Surrogate-model predictions

We ran surrogate HSE06 on Ag on Hf's site next to Cu on Hf's site in m-HfO2 (remark: shallow levels aren't counted) and found that its location of ε(+1/0) above the valence band edge is 0.44 eV.